formula & symmetry & case & method & remark & result \\
\hline
PdAsBi(011) surface & Immm & - & ML-DFT (r2SCAN) & - & r²SCAN adsorption energy of Cl -0.62 eV \\
Ba$_{4}$GeTe$_{2}$ & Pba2 & - & ML-r2SCAN+rVV10 & - & effective mass of a hole (m*$_{h}$) 1.51 m_e \\
HfTiBiB6 & P-6m2 & - & ML-r2SCAN+rVV10 & - & K$_{0}$ 124 GPa \\
Cu solute in Au at 800 K & - & - & ML-DFT (r2SCAN) & - & free energy of grain boundary segregation -0.16 eV \\
YInTe2 & C2/m & neutral Y vacancy, Y-rich & ML-r2SCAN+rVV10 & - & E$_{f}$ 4.36 eV \\
orthorhombic PbBr$_{2}$(001) on top of tetragonal TaNi$_{2}$(110) & - & - & ML-r2SCAN+rVV10 & this method failed a lab check & work of interfacial separation 1.21 J m⁻² \\
a-Sb$_{16}$Si$_{22}$Te$_{62}$ & - & - & an ML model of a learned potential & - & mass density (ρ) 4.85 g/cm3 \\
ZnGa$_{2}$GeN$_{4}$ & I$\bar{4}$2m & O$_{N}$ & ML-r2SCAN with HSE06 band edges & further charges may be stable & (+1/0) CTL above the VBM 3.02 eV \\